Predictions of a model fitted to DFT for known or invented materials.

* a-Sn$_{18.5}$Ga$_{12}$In$_{5.8}$O$_{63.7}$: ML-r2SCAN+rVV10 (remark: a learned potential made the glass) density 6.31 g/cm³
* a-Al–Si–Ca–O–N (28.9 at.% Al, 8.8 at.% Si, 4.2 at.% Ca, 44.2 at.% O and 14 at.% N): ML-r2SCAN+rVV10 (remark: a learned potential made the glass) density 2.99 g/cm³
* a-Si$_{29.1}$La$_{5.1}$O$_{65.8}$: ML-r2SCAN+rVV10 (remark: a learned potential made the glass) density 2.92 g/cm³
* a-La$_{25}$Si$_{10.6}$Al$_{2.3}$O$_{62.1}$: ML-r2SCAN+rVV10 (remark: a learned potential made the glass) density 5.31 g/cm³